Surrogate-model predictions

When the NdSe(100)/HfH2(101) interface is calculated with ML-estimated r2SCAN+rVV10, the work of separation (WoS) is 1.2 J m⁻². We ran ML-estimated r2SCAN+rVV10 on the TiAl(110)/SrNbO3(010) interface and found that its work of separation (WoS) is 2.77 J m⁻². When the LaCd(110)/BaZnF4(110) interface is calculated with ML-estimated r2SCAN+rVV10 (remark: this method failed a lab check: work of separation), the work of separation (WoS) is 1.66 J m⁻². We ran ML-estimated r2SCAN+rVV10 on the Cu3Sn(021)/ZrNi3(10-10) interface and found that its work of separation (WoS) is 3.53 J m⁻².